Estimated by a model fitted to DFT

Calculations on the -1 state of interstitial H in β-Ga2O3 with ML-estimated HSE06 yield a migration barrier of 1.04 eV.

With ML-HSE06, we obtain for Fe on the Ga site paired with Mo on the Ga site in zinc-blende GaSb [F-43m] a charge-conserving binding energy for Fe_Ga(-1) + Mo_Ga(+1) → Fe_Ga–Mo_Ga(0) of 0.22 eV.

With estimated HSE06, we obtain for an extra H atom between lattice sites with the I-on-O substitution as its nearest neighbour in rock-salt MgO a binding energy for E_F pinned at mid-gap of 0.05 eV.

With surrogate HSE06, we obtain for a complex of Mg occupying one Sc site and substitutional Cl on the O site at nearest-neighbour separation in cubic Sc2O3 [Ia-3] a complex binding energy, Cl_O(+2) + Mg_Sc(+1) → Cl_O–Mg_Sc(+3) of 0.92 eV.

Calculations on the Cl_Se-W_Zn complex in zinc-blende ZnSe with ML-estimated HSE06 yield a binding energy of the neutral pair of 1.01 eV.

With ML-estimated HSE06, we obtain for a vacancy of C next to interstitial Na in 4H-SiC (remark: shallow levels aren't counted) a +3/+2 charge-state transition energy above the VBM of 0.85 eV.

With ML-predicted HSE06, we obtain for Re on Hf's site next to interstitial H in ferroelectric orthorhombic HfO2 (remark: shallow levels aren't counted) a transition level above valence band (-5/-6) of 5.74 eV.

With ML-estimated HSE06, we obtain for the As_N-As_N complex in wurtzite AlN [P63mc] (remark: shallow levels aren't counted) a +2/+1 ionization level above the VBM of 1.8 eV.

Calculations on Be_Zr with a neighbouring V_Zr with charge -6 in ZrO2 [P42/nmc] (tetragonal) with ML-predicted r2SCAN yield an energy barrier for diffusion (excluding formation) of 2.32 eV.

Calculations on a single Ga atom replacing Be paired with a vacant Be site at nearest-neighbour distance in wurtzite BeO with ML-predicted HSE06 (remark: shallow levels aren't counted) yield a position of the 0/-1 level above the VBM of 1.84 eV.

With ML-estimated HSE06, we obtain for As_int [+5] in cuprite Cu2O a long-range migration barrier of 1.28 eV.

With ML-estimated HSE06, we obtain for an interstitial Mn atom adjacent to a vacancy left by a missing O atom in bixbyite Y2O3 a defect-pair binding energy for v_O(0) + Mn_i(0) → v_O–Mn_i(0) of 0.73 eV.

With surrogate HSE06, we obtain for the nearest-neighbour pair of one As atom in place of a host Si atom and interstitial Cu in α-quartz SiO2 [P3221] (remark: shallow levels aren't counted) a transition level for +1/0 relative to the VBM of 3.1 eV.

With surrogate r2SCAN, we obtain for Br(i) with charge -1 in ZnTe (zinc-blende) a migration energy of 1 eV.

Calculations on the +2 state of Fe(i) in Si3N4 (β-phase) with ML-HSE06 yield an energy barrier for diffusion (excluding formation) of 0.38 eV.

With ML-estimated HSE06, we obtain for a nearest-neighbor pair of a Ti atom occupying a Zn site and C substituting for O in B4 ZnO a binding energy of the +1 complex of 1.67 eV.

Calculations on a Zr atom occupying a Ti site beside Mg in place of one Ti atom in anatase TiO2 with surrogate HSE06 yield a binding energy (positive if they attract) (between neutral defects) of 0.06 eV.

With ML-HSE06, we obtain for a nearest-neighbor pair of Zn substituting for S and C replacing a S atom in zinc-blende ZnS (remark: shallow levels aren't counted) a thermodynamic 0/-2 level above the valence band of 2.7 eV.

Calculations on the nearest-neighbour pair of a single Se atom replacing S and one F atom in place of a host S atom in molybdenite (MoS2) [P63/mmc] with surrogate HSE06 (remark: shallow levels aren't counted) yield a transition level below conduction band (0/-1) of 0.13 eV.

With ML-estimated HSE06, we obtain for a Li atom occupying a B site next to a vacancy on the B site in BN [F-43m] a neutral binding energy of 2.43 eV.

Calculations on Ti atom at an interstitial site [+2] in C (diamond-cubic) with estimated r2SCAN yield a migration barrier of 2.11 eV.

With ML-estimated HSE06, we obtain for one Bi atom in place of a host Ge atom next to the K-on-Ge substitution in germanium a binding energy (positive if they attract) (Bi_Ge(+1) + K_Ge(-1) → Bi_Ge–K_Ge(0)) of 0.85 eV.

With ML-predicted HSE06, we obtain for the first-neighbour pair formed by the V_W defect and substitutional Ge on the W site in bulk 2H-WSe2 a binding energy for all-neutral constituents of 0.58 eV.

With surrogate HSE06, we obtain for the Ag_Si-P_Si pair in silicon an energy released by the reaction Ag_Si(-1) + P_Si(+1) → Ag_Si–P_Si(0) of 1.16 eV.